Neural-network predictions for possibly hypothetical materials.

Sn2Pd3Sr (No. 191) by ML-r²SCAN => energy width ΔE of the hyperbolic window 0.000 eV
GaBaGe (No. 14) by ML-r²SCAN => energy width ΔE of the hyperbolic window 0.000 eV
Ga3ZnCu4Ba2 (No. 115) by ML-r²SCAN => energy width ΔE of the hyperbolic window 0.000 eV
SnInNi2Ba (No. 129) by ML-r²SCAN => energy width ΔE of the hyperbolic window 0.000 eV
La5Ga5P6Ru10 (I-4m2) by ML-r²SCAN => energy width ΔE of the hyperbolic window 0.000 eV
AgRuSr2N (No. 123) by ML-r²SCAN => energy width ΔE of the hyperbolic window 0.013 eV
PtNiMg2Si4 (No. 38) by ML-r²SCAN => energy width ΔE of the hyperbolic window 0.000 eV
Ba2Zn3Ga4Ge (P-4m2) by ML-r²SCAN => energy width ΔE of the hyperbolic window 0.000 eV
RaNb6Sc (No. 38) by ML-r²SCAN => energy width ΔE of the hyperbolic window 0.000 eV
MgRh3La4 (No. 25) by ML-r²SCAN => energy width ΔE of the hyperbolic window 0.000 eV
AlPtSc2 (No. 123) by ML-r²SCAN => energy width ΔE of the hyperbolic window 0.000 eV
Pt2DySi2 (No. 129) by ML-r²SCAN => energy width ΔE of the hyperbolic window 0.000 eV
Ga8Ca (No. 139) by ML-r²SCAN => energy width ΔE of the hyperbolic window 0.000 eV
YPt8 (No. 139) by ML-r²SCAN => energy width ΔE of the hyperbolic window 0.000 eV
YRhAl4 (Pmma) by ML-r²SCAN => energy width ΔE of the hyperbolic window 0.000 eV
Cu2CdGeTe3S (Cm) by ML-r²SCAN+rVV10 => energy width ΔE of the hyperbolic window 0.000 eV